compound, symmetry, system, theory, γ_surf [J m-2]
Ti5Si, Cmmm, (010) surface, ML-r2SCAN meta-GGA, 1.89
rhombohedral Br1 Cs1 O3 (0001) surface, R3m, -, ML-r2SCAN meta-GGA, 0.18